Surrogate-model predictions

| Crystal | Functional | Remark | Result |
|---|---|---|---|
| Pt(111) on NbSi2(11−21) (C40 structure) | ML-r²SCAN+rVV10 | this method has passed no lab check, and failed one on pairs that react | work of separation (WoS) 4.7 J/m² |
| Im-3m V(110)/Fm-3m PbS(111) junction | ML-r²SCAN+rVV10 | this method failed a lab check: work of separation | work of interfacial separation 2.1 J/m² |
| P4/nmm LaCuOSe(101)/C2/m As2Te3(100) junction | ML-r²SCAN+rVV10 | - | work of interfacial separation 0.6 J/m² |
| R-3m PtTe(0001)/P2_1/c Ag2SiS3(10-1) junction | ML-r²SCAN+rVV10 | this method failed a lab check: work of separation | work of interfacial separation 0.4 J/m² |
| Pna21 ZnCl2(110) on P3m1 CuScS2(11-20) | ML-r²SCAN+rVV10 | - | work of interfacial separation 0.6 J/m² |
| Pa-3 PdAs2(110)/Pm-3m FeCo(110) junction | ML-r²SCAN+rVV10 | - | work of interfacial separation 2.7 J/m² |
| Im-3m K(111)/R-3m Bi2Te2S(0001) junction | ML-r²SCAN+rVV10 | this method failed a lab check: work of separation | work of interfacial separation 0.9 J/m² |
| La(001) on C-ended W2C(110) (ζ-Fe2N structure) | ML-r²SCAN+rVV10 | this method has passed no lab check, and failed one on pairs that react | work of separation (WoS) 3.2 J/m² |